Q: What does ML-DFT (r2SCAN) give for the a-SiO2–ZrNi interface (remark: a learned potential made the glass)?
A: The work of separation W_sep without relaxation is 2.2 J m⁻².